junction between Sn0.625Tl0.375 and Si0.78125Ge0.1875Sn0.03125, coherently strained to (001)-oriented Si0.75Ge0.25 by ML-HSE06 + SOC (remark: this method failed a lab check) → conduction band lineup (Si0.78125Ge0.1875Sn0.03125 measured from Sn0.625Tl0.375) 0.06 eV
Li4As5Se91 glass (at.%) by ML-r2SCAN+rVV10 (remark: a learned potential made the glass) → formation energy 0.04 eV/atom
Ba3Gd4Lu2O12(311) slab [Fd-3m] by ML-r2SCAN+rVV10 → VBM depth below vacuum 3.59 eV
Pmn21 Cu2HgSiS4(010) on P4mm BaTiO3(100) by ML-r2SCAN+rVV10 with HSE06 band edges → valence band lineup (Cu2HgSiS4 measured from BaTiO3) 1.08 eV
Sn5TeS4 [Pnma], S–Te antisite pair, charge: 0 by ML-r2SCAN+rVV10 → total energy change on exchanging the positions of two nearby atoms -0.08 eV
Li3LaNd2O6 [Cm] by ML-DFT-r2SCAN (remark: without LO-TO splitting) → ω_max(Γ) 615 cm⁻¹
P2SiS5 [P2/c] by ML-r2SCAN+rVV10 → formation enthalpy -0.36 eV/atom
(Nb2O5)0.94(La2O3)0.06 glass by ML-DFT-r2SCAN (remark: a learned potential made the glass) → static relative permittivity 24.3
ZnO(0001)–NiP interface by ML-r2SCAN with HSE06 band edges (remark: this method failed a lab check) → Schottky barrier height for electrons -0.08 eV
Ag(111)–olivine-type Mg2SiO4(100) interface by ML-r2SCAN+rVV10 with HSE06 band edges → Schottky barrier height for electrons 3.73 eV
Ti6AgSn [P-6m2] by ML-DFT-r2SCAN → bulk modulus K 116 GPa
KAgTe(110) slab [P4/nmm], from the bulk band edges by ML-r2SCAN+rVV10 → VBM depth below vacuum 4.06 eV